Surrogate-model predictions

According to ML-r2SCAN+rVV10, Pm-3m YMg(110) on P6/mmm LaCu2(10-11) has a work of separation of 2.1 J/m².
At the ML-r2SCAN+rVV10 level, P-6m2 ZrTe (10-11) deposited on P-31m SrSb2O6 (10-11) (remark: this method failed a lab check: work of separation) shows a work of separation of 3.2 J/m².
At the ML-r2SCAN+rVV10 level, Fm-3m Rh (110) deposited on Fm-3m CsH (100) (remark: this method failed a lab check: work of separation) shows a work of separation of 1.56 J/m².
At the ML-r2SCAN+rVV10 level, Cmcm Hf3AlN(001) on P63/mmc Zr(0001) shows a work of separation of 3.89 J/m².
At the ML-r2SCAN+rVV10 level, R-3m Cs2O(0001) on Fm-3m GeTe(111) shows a work of separation of 0.45 J/m².
At the ML-r2SCAN+rVV10 level, P-3m1 ZrTe2 (0001) deposited on I4/mcm Zr2Ni (211) shows a work of separation of 1.94 J/m².
According to ML-r2SCAN+rVV10, P6/mmm LaZn5 (10-10) deposited on Cmce CoGe2 (111) has a work of separation of 2.39 J/m².
At the ML-r2SCAN+rVV10 level, P63/mmc Ti3AlC2(0001) on P42/mnm MgF2(101) (remark: this method failed a lab check: work of separation) shows a work of separation of 1.38 J/m².
At the ML-r2SCAN+rVV10 level, P21/c TaON (11-1) deposited on P4/nmm BaHBr (001) shows a work of separation of 0.41 J/m².
At the ML-r2SCAN+rVV10 level, R-3m B6P (10-11) deposited on Fm-3m PbS (110) shows a work of separation of 1.73 J/m².
At the ML-r2SCAN+rVV10 level, the interface between Al (111) and Ti-terminated PbTiO3 (100) (remark: this method failed a lab check: a work of adhesion's change between two substrates) shows a work of separation of 1.27 J/m².
According to ML-r2SCAN+rVV10, R-3m PtTe (0001) deposited on Pm-3m Cu3Au (111) has a work of separation of 1.34 J/m².
At the ML-r2SCAN+rVV10 level, Fm-3m Ni (110) deposited on Pm-3m ScAl3 (100) shows a work of separation of 4.33 J/m².
At the ML-r2SCAN+rVV10 level, Pm-3m Sc3InN(110) on F-43m BeSe(110) (remark: this method failed a lab check: work of separation) shows a work of separation of 1.07 J/m².
According to ML-r2SCAN+rVV10, Fd-3m LaRu2 (110) deposited on Pnma SrRuO3 (100) has a work of separation of 3.61 J/m².
At the ML-r2SCAN+rVV10 level, Pm-3m ZrIr3 (100) deposited on Fd-3m LaPt2 (110) shows a work of separation of 3.72 J/m².